Machine-learning estimates, not calculations

We ran ML-predicted HSE06 on a defect pair of tin replacing hafnium and beryllium replacing hafnium in baddeleyite-type HfO2 and found that its complex binding energy for Fermi level in the middle of the gap (> 0 is attractive) is 0.24 eV.